At the ML-r2SCAN+D3 level, a-Te42Sb30As28 (remark: a learned potential made the glass) shows a formation energy of 0.05 eV/atom. At the ML-r2SCAN level, Ba3Cu2F12 (Pnnm) shows a mean electron mass of 15.9 m_e. At the ML-r2SCAN level, a lanthanum monoselenide/zinc oxide (0001) Schottky contact shows an interface energy of -1.80 J/m². At the ML-r2SCAN level, a V_C^{0} center in Fe2Ir3C2 (C2/m) (C-rich) shows a defect formation energy of -0.12 eV. According to ML-r2SCAN, NiBeO2 (P-42_1m) has a predicted band gap of 1.54 eV. At the ML-r2SCAN level, a zirconium disilicide/InAlAs2(001) Schottky contact shows an interface energy of -0.02 J/m². According to ML-r2SCAN+rVV10, the (0001) surface of Ir9Si5 (P-3m1) has a work function of 5.24 eV. According to ML-r2SCAN, GaWN3 (Cc) has a mean lattice thermal conductivity with one isotope of each element at 300 K by the Boltzmann equation in r2SCAN of 18.5 W/(m K). According to ML-r2SCAN+U and HSE06, V5Zn3Mo2S6O31 (P21/c) has a static permittivity of 8.1. At the ML-r2SCAN level, Ca6LuRh2 (P-3m1) shows a bulk modulus of 27.3 GPa. At the ML-HSE06 level, LaBiO2S (P2_1/m) shows a predicted band gap of 3.34 eV. According to ML-r2SCAN, LaNiCuGa (R3m) has an energy of formation of -0.43 eV/atom.